# ML estimates for materials that may not exist (not simulated directly)

## Zn3Zr4Mo3O20 (space group P2/c)
ML-HSE06, on the structure from r2SCANh results
ε∞ (HSE06): 4.5

## CaAl4O7 (space group Cmcm)
ML-r2SCAN meta-GGA results
electronic contribution to the dielectric constant from r2SCAN: 2.7

## La2Nd2O15Pb3Ti3 (space group Cmmm)
ML-r2SCANh results
electronic dielectric constant: 5.5

## magnesium manganese fluoride Mg2MnF6 (space group R3)
ML-HSE06 hybrid DFT results
electronic dielectric constant: 2.0